C10H6RhBr6NaO8 [P-1] | ML-r2SCAN+rVV10 | incompressibility 17.0 GPa
Ti4Ge4Al [Pmma] | ML-GGA-PBEsol | incompressibility 131 GPa
HoOs3B2 [P6/mmm] | ML-r²SCAN | incompressibility 274 GPa
AlIr3Ca2 [R-3m] | ML-r²SCAN | incompressibility 145 GPa
YSe [P63/mmc] | ML-r²SCAN | incompressibility 81 GPa
Cu2BeGeS4 [I-4] | ML-r²SCAN | incompressibility 89 GPa
Cu3Y3Sb4 [I-43d] | ML-GGA-PBEsol | incompressibility 89 GPa
Ga2AlY2F15 [I4_1md] | ML-r²SCAN | incompressibility 86 GPa
AgCu6Ga2 [Immm] | ML-r²SCAN | incompressibility 131 GPa
Na14LaBa14N6 [Fm-3m] | ML-r²SCAN | incompressibility 11.5 GPa
Sr(VO)2(PO4)2·4H2O [P-1] | ML-r2SCAN+U | incompressibility 60 GPa
Hg3CuZn2Te6 [R3] | ML-r2SCAN+rVV10 | incompressibility 48.4 GPa
NaPd3Ge2 [P6/mmm] | ML-r²SCAN | incompressibility 109 GPa
InGe2SbTe6 [P312] | ML-r2SCAN+rVV10 | incompressibility 25.8 GPa
Fe9Si2As [P6_3/mmc] | ML-r²SCAN | incompressibility 162 GPa
Cd2HgOSe2 [Cc] | ML-r2SCAN+rVV10 | incompressibility 63 GPa
CuBe2AlSe4 [I-4] | ML-r²SCAN | incompressibility 77 GPa
Ir3OsLa2Sb4 [P-4m2] | ML-r²SCAN | incompressibility 143 GPa
Yb5NiGe2 [Pbam] | ML-r²SCAN | incompressibility 48.5 GPa
Pd5Am3Sr6Na4O19 [R-3m] | ML-r²SCAN | incompressibility 102 GPa
BaSb12MoIr6Rh [Im-3] | ML-r²SCAN | incompressibility 133 GPa
CdPd2Zr5 [P-6] | ML-r²SCAN | incompressibility 114 GPa
FeNaAsO4 [Pnma] | ML-r2SCAN+rVV10 | incompressibility 93 GPa
Co2Ni3As4 [P4_2/m] | ML-r²SCAN | incompressibility 147 GPa
GaKAu2O4 [P-3m1] | ML-r²SCAN | incompressibility 111 GPa
Co4CaLa [Pmmm] | ML-r²SCAN | incompressibility 77 GPa
Zr2S [C2/m] | ML-r2SCAN+D4 | incompressibility 109 GPa
In3Au3Eu [Pmmn] | ML-r²SCAN | incompressibility 77 GPa
HfSb2 [C2/m] | ML-GGA-PBEsol | incompressibility 88 GPa
SnAu3KSi2Te6 [P312] | ML-r2SCAN+rVV10 | incompressibility 24.4 GPa
Fe3As [I4/mmm] | ML-GGA-PBEsol | incompressibility 191 GPa
C6H9TlO8 [P2_1] | ML-r2SCAN+rVV10 | incompressibility 23.5 GPa